Output of a DFT surrogate for known or invented materials:

Calculations on Dy₃CuSiSe₇ (#173) with ML-DFT-r2SCAN yield an ionic permittivity of 8.2.

With ML-DFT-r2SCAN, we obtain for Y₃CuSiTe₇ (#4) an ionic permittivity of 7.5.

With ML-r2SCAN and PBEsol+U, we obtain for La3AlCrS7 (P21) an ionic permittivity of 10.8.

Calculations on K₃PrPd₄F₂₀ (#85) with ML-r2SCAN and HSE06 yield an ionic permittivity of 3.76.

With ML-DFT-r2SCAN, we obtain for Rb2BaGeTe4 (P1) an ionic permittivity of 4.35.

With ML-DFT-r2SCAN, we obtain for SrIn₂ZrO₆ (#146) an ionic permittivity of 11.2.

With ML-DFT-r2SCAN, we obtain for BeTiN₂ (#33) an ionic permittivity of 8.9.

Calculations on MgP8O12F18 (Cm) with ML-r2SCAN and r2SCAN+rVV10 yield an ionic permittivity of 1.57.

With ML-r2SCAN and r2SCAN+rVV10, we obtain for Al2GeTe (P-4m2) an ionic permittivity of 1.93.

Calculations on Rb4PbCl6 (R-3c) with ML-r2SCAN and r2SCAN+rVV10 yield an ionic permittivity of 4.13.

Calculations on Zn2PtO4 (Cmmm) with ML-DFT-r2SCAN yield an ionic permittivity of 8.8.

With ML-DFT-r2SCAN, we obtain for CaNaPO₄ (#63) an ionic permittivity of 5.9.

With ML-r2SCAN and r2SCAN+rVV10, we obtain for RaSb (#189) an ionic permittivity of 3.99.

With ML-DFT-r2SCAN, we obtain for lanthanum fluorosulfide (#194) an ionic permittivity of 13.0.

Calculations on Ba₂Ni₃Pd₅F₃₀ (#148) with ML-r2SCAN and HSE06 yield an ionic permittivity of 2.85.

With ML-DFT-r2SCAN, we obtain for SrGeOTe2 (P212121) an ionic permittivity of 6.1.

Calculations on C₆H₅N₃O₄ (#2) with ML-DFT-r2SCAN yield an ionic permittivity of 1.41.

With ML-r2SCAN+U+rVV10 and HSE06, we obtain for CsTiBr₃ (#12) an ionic permittivity of 3.40.

With ML-r2SCAN+U and HSE06, we obtain for CaZnF₄ (#157) an ionic permittivity of 7.0.

Calculations on HgCd₂(AsO₄)₂ (#14) with ML-DFT-r2SCAN yield an ionic permittivity of 6.7.

Calculations on Sr(AsF₆)F (#2) with ML-DFT-r2SCAN yield an ionic permittivity of 4.6.

With ML-r2SCAN and r2SCAN+rVV10, we obtain for Ba₅TeSe₄ (#87) an ionic permittivity of 7.3.

With ML-r2SCAN+U and HSE06, we obtain for NaMnBO₄ (#65) an ionic permittivity of 6.8.

Calculations on lanthanum nickel manganite (#148) with ML-PBEsol+U yield an ionic permittivity of 18.6.